Machine-learning estimates, not calculations

ML-r2SCAN+rVV10 gives I-42d CuInS2(110) on F-43m BeTe(110) a work of separation per unit area of 1.3 J/m2.
ML-r2SCAN+rVV10 predicts that P-62m Pd2Si(10-10) on Cmcm ScSi(111) has a work of separation per unit area of 2.9 J/m2.
ML-r2SCAN+rVV10 gives Lu(10-10)/Cr3C(010) a work of separation per unit area of 4.2 J/m2.
ML-r2SCAN+rVV10 gives Fd-3m LuIr2(111) on C2/m Ta2Te3(20-1) a work of separation per unit area of 1.6 J/m2.
ML-r2SCAN+rVV10 gives P63/mmc La(0001) on Fm-3m PbTe(110) (remark: this method failed a lab check: work of separation) a work of separation per unit area of 1.6 J/m2.
ML-r2SCAN+rVV10 predicts that V5Si3(100)/AuZn(100) has a work of separation per unit area of 3.5 J/m2.
ML-r2SCAN+rVV10 gives cubic GeTe(110)/LuNiSb(110) a work of separation per unit area of 1.9 J/m2.
ML-r2SCAN+rVV10 predicts that Ir3Si(001)/Ta(110) has a work of separation per unit area of 6.5 J/m2.